# Output of a DFT surrogate for real and hypothetical materials (not calculations)

non-crystalline Ca–Sb–P (41 at.% Ca, 37 at.% Sb and 22 at.% P) by ML-r2SCAN with HSE06's shift (remark: a learned potential made the glass; this method failed a lab check) → estimated Tauc gap 1.3 eV
amorphous Mg86B14 oxynitride with 22% N by ML-r2SCAN with HSE06's shift (remark: a learned potential made the glass; this method failed a lab check) → estimated Tauc gap 3.5 eV
non-crystalline lanthanum hafnium zirconium oxynitride (La0.66Hf0.28Zr0.06O1.431N0.159) by ML-r2SCAN with HSE06's shift (remark: a learned potential made the glass; this method failed a lab check) → estimated Tauc gap 3.9 eV
amorphous Sb25Te36Ga39 by ML-r2SCAN with HSE06's shift (remark: a learned potential made the glass; this method failed a lab check) → estimated Tauc gap 0.6 eV
amorphous Se71Nb22Hf7 oxide by ML-r2SCAN with HSE06's shift (remark: a learned potential made the glass; this method failed a lab check) → estimated Tauc gap 4.1 eV
non-crystalline Si0.51La0.49Ox by ML-r2SCAN with HSE06's shift (remark: a learned potential made the glass; this method failed a lab check) → estimated Tauc gap 6.3 eV
non-crystalline Si0.72La0.23Ca0.05Ox by ML-r2SCAN with HSE06's shift (remark: a learned potential made the glass; this method failed a lab check) → estimated Tauc gap 6.6 eV
non-crystalline Ta–As–S (24 at.% Ta, 53 at.% As and 23 at.% S) by ML-r2SCAN with HSE06's shift (remark: a learned potential made the glass; this method failed a lab check) → estimated Tauc gap 1.6 eV